Crystal	Space group	System	Method	Remark	Result
interface of Zn0.5625Cd0.4375Se with In0.75Al0.25As0.6875P0.3125, coherently strained to (001)-oriented InP	-	-	ML-HSE06+SOC	this method failed a lab check	conduction band lineup (In0.75Al0.25As0.6875P0.3125 measured from Zn0.5625Cd0.4375Se) 0.04 eV
VAlPO4	#8	vanadium–aluminum anti-site defect pair, charge: 0	ML-r²SCAN	-	close anti-site pair energy 1.54 eV